A fitted model's guesses:

NbPd3 on InAs(001) / ML-r²SCAN with HSE06 band edges (remark: this method failed a lab check) / electron barrier: -0.31 eV
AuAl₂–ZnS(001) interface / ML-r²SCAN with HSE06 band edges (remark: this method failed a lab check) / electron barrier: 1.16 eV
ZrOs–Si(001) interface / ML-r²SCAN with HSE06 band edges (remark: this method failed a lab check) / electron barrier: 0.24 eV
Sn₄As₃–ZnO(0001̄) interface / ML-r²SCAN with HSE06 band edges (remark: this method failed a lab check) / electron barrier: 0.34 eV
CoSn₂–Ge(110) interface / ML-r²SCAN with HSE06 band edges (remark: this method failed a lab check) / electron barrier: 0.64 eV
LaIr₅–InGaP₂(110) interface / ML-r²SCAN with HSE06 band edges (remark: this method failed a lab check) / electron barrier: 0.75 eV
W₅Si₃–GaN(0001̄) interface / ML-r²SCAN with HSE06 band edges (remark: this method failed a lab check) / electron barrier: 0.28 eV
Zr₅Si₃–Ga₂AsP(110) interface / ML-r²SCAN with HSE06 band edges (remark: this method failed a lab check) / electron barrier: 0.92 eV
TaPd₃–Si(111) interface, with interfacial Ti / ML-r²SCAN with HSE06 band edges (remark: this method failed a lab check) / electron barrier: 0.55 eV
ZrMo2 on AlGaAs2(001) / ML-r²SCAN with HSE06 band edges (remark: this method failed a lab check) / electron barrier: 0.74 eV
Re2P on Si(111) / ML-r²SCAN with HSE06 band edges (remark: this method failed a lab check) / electron barrier: 0.51 eV
Ti3Ga on ZnO(000-1) / ML-r²SCAN with HSE06 band edges (remark: this method failed a lab check) / electron barrier: -0.17 eV